Estimates for ideal, clean interfaces

estimated r²SCAN+rVV10 run on IrGe(001)/V3S(110) interface finished: work of separation = 3.12 J/m²
estimated r²SCAN+rVV10 run on Ti(0001)/TiAl3(101) interface finished: work of separation = 4 J/m²
estimated r²SCAN+rVV10 run on Fe3Al2Si4(021)/Si(110) interface (remark: this method failed a lab check: work of separation) finished: work of separation = 2.65 J/m²
estimated r²SCAN+rVV10 run on Zr2Se(100)/NaAlF4(010) interface (remark: this method failed a lab check: work of separation) finished: work of separation = 0.31 J/m²
estimated r²SCAN+rVV10 run on HgCdTe2(100) [zincblende (110)]/PtO2(010) interface finished: work of separation = 1.53 J/m²
estimated r²SCAN+rVV10 run on β-Co(100)/Ag(100) interface finished: work of separation = 2.76 J/m²
estimated r²SCAN+rVV10 run on SnSe(010) (Cmcm)/SrS(100) interface finished: work of separation = 0.59 J/m²
estimated r²SCAN+rVV10 run on NiMnSb(111)/Pr(0001) interface finished: work of separation = 2.34 J/m²
estimated r²SCAN+rVV10 run on MgBr2(0001)/BAs(110) interface finished: work of separation = 0.25 J/m²
estimated r²SCAN+rVV10 run on HfSiS(001)/HoTe(100) interface finished: work of separation = 0.66 J/m²
estimated r²SCAN+rVV10 run on PbTi3O7(001)/ε-GaSe(0001) interface finished: work of separation = 0.38 J/m²
estimated r²SCAN+rVV10 run on Hf5Al3N(10-10)/RuS2(100) interface (remark: this method failed a lab check: work of separation) finished: work of separation = 2.81 J/m²
estimated r²SCAN+rVV10 run on ScRh3(110)/LaN(100) interface (remark: this method failed a lab check: work of separation) finished: work of separation = 3.06 J/m²
estimated r²SCAN+rVV10 run on rhombohedral MoS2(0001)/SrMoO4(001) interface finished: work of separation = 0.32 J/m²
estimated r²SCAN+rVV10 run on YCuS2(100)/Ge(100) interface finished: work of separation = 0.89 J/m²
estimated r²SCAN+rVV10 run on Rb2ZnCl4(011)/BaTe2(100) interface finished: work of separation = 0.43 J/m²